These calculated values have been blurred a little, so none is exact.

When interstitial gold (Au_i) diffusion in ordered zinc-blende GaInAs2 (P-4m2, No. 115, singly positive) is treated with approximate r²SCAN, the upper limit on E_mig for 3D diffusion is 0.07 eV.
Result for N_O–Va_O in C-type yttrium sesquioxide, approximate r²SCAN level, pairing energy (N_O^{2+} + Va_O^{2+} ⇌ (N_O-Va_O)^{4+}, energy released on pairing): -0.6 eV.
Based on approximate r²SCAN, the (2-/3-) defect level above the top of the valence band for B_Be–F_O in alpha-beryllium monoxide (remark: B_Be–F_O(-3) can rearrange into a lower defect; B_Be–F_O can rearrange into a lower defect) is estimated at 7.2 eV.
Using approximate HSE06, we find that the 3D migration energy barrier Em for interstitial palladium (Pd_i) diffusion in diamond-cubic germanium (Fd-3m, No. 227, net charge 0) is about 0.5 eV.
The upper limit on E_mig for 3D diffusion that approximate r²SCAN assigns to interstitial sodium (Na_i) diffusion in rutile tin(IV) oxide (P4_2/mnm, No. 136, singly positive) is 3.2 eV.
With the approximate HSE06 functional, the pairing energy (neutral pair from neutral constituents, energy released on pairing) for Ca_Ga–Va_O in beta-gallium sesquioxide works out to about 1.96 eV.
With approximate r²SCAN, the pairing energy (Ag_Zn^{0} + Sn_Zn^{2+} ⇌ (Ag_Zn-Sn_Zn)^{2+}, energy released on pairing) for Ag_Zn–Sn_Zn in wurtzite zinc monoxide (P6_3mc, No. 186) is 0.90 eV.
Here the (-/3-) defect level above the top of the valence band for N_O–W_Hf in monoclinic hafnium zirconate (Pc, No. 7, chemically ordered alloy) (remark: a level of N_O–W_Hf may be missing) is given by approximate PBE0 as about 5.53 eV.
For the chromium–vacancy pair moving on the aluminum sublattice in fcc aluminium (Fm-3m, No. 225) (remark: The lowest form has the vacancy as far from the guest as the definition allows, so they may repel, and be kept together only by the definition), the 3D migration energy barrier Em at the approximate r²SCAN level of theory is about 1.6 eV.
Using approximate HSE06, we find that the energy of segregation to the interface from within Al0.25Ga0.75N for Bi replacing N at the interface between Al0.25Ga0.75N and the GaN(0001) substrate (2D concentration of 2.85×10¹⁴ atoms per cm²) is -0.41 eV.
Based on approximate HSE06, the migration barrier in the (0 0 1) plane for interstitial cobalt (Co_i) diffusion in hexagonal boron nitride (P6_3/mmc, No. 194, net charge 0, unpaired electrons: 1) is estimated at 0.11 eV.
